Learned estimates of DFT results for possibly hypothetical materials.

## β-SnB4O7, nitrogen incorporated on the oxygen sublattice
ML-r2SCAN with HSE06 band edges results
remark: further charges may be stable
transition level above valence band (0/-1): 1.1 eV

## triclinic SrMgP2O7 (P-1, #2), lithium incorporated on the magnesium sublattice
ML-hybrid DFT (HSE06) results
remark: further charges may be stable
transition level above valence band (0/-1): 0.8 eV

## monoclinic Li5Sn2Se2S4 (Cm, #8), vacant lithium site
ML-hybrid DFT (HSE06) results
remark: further charges may be stable
transition level above valence band (0/-1): 0.7 eV

## monoclinic Li4Ca2MgSi2N6 (C2/m, #12), carbon incorporated on the nitrogen sublattice
ML-hybrid DFT (HSE06) results
remark: further charges may be stable
transition level above valence band (0/-1): 1.5 eV

## rhombohedral InBO3 (R-3c, #167), nitrogen incorporated on the oxygen sublattice
ML-hybrid DFT (HSE06) results
remark: further charges may be stable
transition level above valence band (0/-1): 2.8 eV

## Y2Sc4Se9 (Im-3), Mg on Y's site
ML-hybrid DFT (HSE06) results
remark: further charges may be stable
transition level above valence band (0/-1): 0.0 eV

## rhombohedral CaSi(BO3)2 (R-3, #148), aluminum incorporated on the silicon sublattice
ML-r2SCAN with HSE06 band edges results
remark: further charges may be stable
transition level above valence band (0/-1): 1.7 eV

## trigonal BiSnSbO6 (P-31c, #163), copper incorporated on the tin sublattice
ML-r2SCAN with HSE06 band edges results
remark: further charges may be stable
transition level above valence band (0/-1): 0.9 eV

## tetragonal zinc arsenide (ZnAs2) (P43212, #96), oxygen incorporated on the arsenic sublattice
ML-hybrid DFT (HSE06) results
remark: further charges may be stable
transition level above valence band (0/-1): 0.9 eV

## cubic zinc beryllium selenide (Zn3BeSe4) (P-43m, #215), silver incorporated on the zinc sublattice
ML-hybrid DFT (HSE06) results
remark: further charges may be stable
transition level above valence band (0/-1): 0.6 eV

## orthorhombic barium magnesium arsenide (BaMg2As2) (Pnma, #62), lanthanum incorporated on the barium sublattice
ML-DD-RSH-CAM results
remark: further charges may be stable
transition level above valence band (0/-1): 1.9 eV

## orthorhombic Mg2SbO2(AsO4) (Cmcm, #63), oxygen self-interstitial
ML-hybrid DFT (HSE06) results
remark: further charges may be stable
transition level above valence band (0/-1): 2.1 eV